Neural-network predictions.

Calculations on the Al$_{3}$Sc (111)/BeO (10$\bar{1}$0) (wurtzite type) interface with ML-r2SCAN+rVV10 with HSE06 band edges yield an E$_{c}$ − E$_{F}$ at the interface of 4.77 eV. Calculations on Cr(110) on LaGaO3(010) (orthorhombic perovskite structure) with ML-r2SCAN+rVV10 with HSE06 band edges yield an E$_{c}$ − E$_{F}$ at the interface of 2.02 eV.